Values estimated by a neural network:

ML-DFT (r2SCAN) run on AgW₂₃N₄₈ in C2, #5 finished: bulk modulus B = 98 GPa